compound & space group & method & remark & result \\
\hline
MnAs13Pd4Rh3 & P-4m2 & ML-r²SCAN & - & plasma frequency ω_p 2.59 eV \\
In0.4375Al0.5625As/In0.1875Al0.5625Ga0.25As0.875Sb0.125 on GaAs(001) & - & ML-HSE06 + SOC & this method failed a lab check & valence-band edge of In0.4375Al0.5625As above that of In0.1875Al0.5625Ga0.25As0.875Sb0.125 -0.18 eV \\